Rough figures, taken from calculations and perturbed at random

## monoclinic HfO$_2$, H$_{i}$-V$_{O}$ complex
approximate HSE06 results
E$_b$ (positive means attraction) for V$_{O}^{2+}$ + H$_{i}^{+}$ → (V$_{O}$–H$_{i}$)$^{3+}$: -0.12 eV